To the reader: each result here is what a machine-learned model estimates the named functional would give, not a calculation or measurement. Some random noise has been added.

For a Ni–Mo defect pair (Ni_Ge–Mo_i) in Ge, the ML-estimated DFT-HSE06 pair binding energy (positive means attraction) for neutral defects is about 1.6 eV.
For a Co-for-Si substitution paired with Au in an interstitial position in zinc-blende Si₀.₅Ge₀.₅ (F4̄3m, ordered mixed crystal), the binding energy E_b (> 0 is attractive) for neutral defects at the ML-estimated DFT-HSE06 level of theory is 2.4 eV.
If ML-estimated DFT-HSE06 is used for Mn on Si's site next to interstitial Na in diamond cubic Si (Fd-3m), the resulting binding energy (neutral pair from neutral constituents, positive means attraction) is about 1.48 eV.
For the incremental interstitial binding energy of the S interstitial attached to the S2V cluster in Si (remark: all defects neutral), ML-estimated DFT-HSE06 yields 4.5 eV.
For a system consisting of a monovacancy with one In substituted in its first shell in diamond cubic Si (#227) with interstitial Na attached (remark: all defects neutral), the ML-estimated DFT-HSE06 incremental interstitial binding energy is 2.01 eV.
[ML-estimated DFT-HSE06] The binding energy (positive if they attract) (between neutral defects) for Cd on Ge's site next to interstitial B in diamond-cubic Ge (Fd-3m) is 1.00 eV.
In ML-estimated DFT-HSE06, the pairing energy (positive = bound) for neutral defects associated with a manganese substitutional on germanium adjacent to a vacant germanium site (Mn_Ge–Va_Ge) in zincblende SiGe (ordered alloy phase) is 0.39 eV.
With exchange and correlation described by ML-estimated DFT-HSE06, the E<sub>b</sub> for neutral defects (positive if bound) for hafnium substituting for silicon adjacent to interstitial boron (Hf<sub>Si</sub>–B<sub>i</sub>) in zinc-blende SiGe (ordered alloy structure) is 1.4 eV.
